Estimated by a model fitted to DFT

compound & theory & remark & result \\
\hline
film of Ni$_3$P(110) on Y$_5$Si$_3$(10$\bar{1}$0) & surrogate r²SCAN+rVV10 & - & separation work 2.95 J m⁻² \\
film of Hf$_3$Si$_2$(111) on MgPd(100) & surrogate r²SCAN+rVV10 & - & separation work 3.71 J m⁻² \\
film of CrO$_2$(100) on SrCl$_2$(111) & surrogate r²SCAN+rVV10 & this method failed a lab check: work of separation & separation work 0.66 J m⁻² \\
film of FeSe$_2$(101) on CaS(100) & surrogate r²SCAN+rVV10 & - & separation work 0.6 J m⁻² \\
film of Ta$_2$Se$_3$(10$\bar{1}$) on Th(100) & surrogate r²SCAN+rVV10 & - & separation work 1.66 J m⁻² \\
film of CaMoO$_4$(101) on YCuS$_2$(100) & surrogate r²SCAN+rVV10 & - & separation work 0.75 J m⁻² \\
Pnma NaMgF3(001) on F-43m ZnS(110) & surrogate r²SCAN+rVV10 & - & separation work 0.76 J m⁻² \\
V(110) on fluorite-structured CdF$_2$(111) & surrogate r²SCAN+rVV10 & this method failed a lab check: a work of adhesion's change between two substrates & ideal work of separation (W$_{sep}$) 2.34 J m⁻² \\
P-6m2 TaN(10-11) on P63mc ZnS(10-10) & surrogate r²SCAN+rVV10 & this method failed a lab check: work of separation & separation work 1.87 J m⁻² \\
film of CuS$_2$(100) on NaHoS$_2$(10$\bar{1}$4) & surrogate r²SCAN+rVV10 & this method failed a lab check: work of separation & separation work 0.58 J m⁻² \\
P63/mmc Co(0001) on Pm-3m ScPd3(100) & surrogate r²SCAN+rVV10 & - & separation work 3.6 J m⁻² \\
P42/mnm IrO2(110) on I4/mcm CoSn2(110) & surrogate r²SCAN+rVV10 & - & separation work 2.27 J m⁻² \\
film of LiTl(100) on SiO$_2$(001) [P4$_1$2$_1$2] & surrogate r²SCAN+rVV10 & this method failed a lab check: work of separation & separation work 2.26 J m⁻² \\
Fm-3m Cu(100) on R-3m NaTmS2(10-14) & surrogate r²SCAN+rVV10 & this method failed a lab check: work of separation & separation work 1.29 J m⁻² \\
film of VB(001) on SrAs(10$\bar{1}$0) & surrogate r²SCAN+rVV10 & this method failed a lab check: work of separation & separation work 2.19 J m⁻² \\
Sn(100) on rock salt-structured TiC(110) & surrogate r²SCAN+rVV10 & this method has passed no lab check, and failed one on pairs that react & ideal work of separation (W$_{sep}$) 2.51 J m⁻² \\
film of Ti$_6$O(0001) on NdZn(110) & surrogate r²SCAN+rVV10 & - & separation work 2.95 J m⁻² \\
film of Mg$_2$Si(111) on RbLuS$_2$(10$\bar{1}$4) & surrogate r²SCAN+rVV10 & - & separation work 0.65 J m⁻² \\
P63mc BeO(11-20) on P4/nmm BaHBr(001) & surrogate r²SCAN+rVV10 & - & separation work 0.36 J m⁻² \\
film of LaCuO$_2$(11$\bar{2}$0) on Ba$_3$P$_4$(100) & surrogate r²SCAN+rVV10 & - & separation work 0.78 J m⁻² \\
film of Pt(110) on YF$_3$(010) & surrogate r²SCAN+rVV10 & this method failed a lab check: work of separation & separation work 0.46 J m⁻² \\
Ca(111) on Pb-terminated tetragonal perovskite-structured PbTiO$_3$(100) & surrogate r²SCAN+rVV10 & this method failed a lab check: a work of adhesion's change between two substrates & ideal work of separation (W$_{sep}$) 0.97 J m⁻² \\
film of Sn(100) on SrAgP(10$\bar{1}$0) & surrogate r²SCAN+rVV10 & this method failed a lab check: work of separation & separation work 0.9 J m⁻² \\
film of TmAu(110) on cubic CuI(110) & surrogate r²SCAN+rVV10 & this method failed a lab check: work of separation & separation work 1.38 J m⁻² \\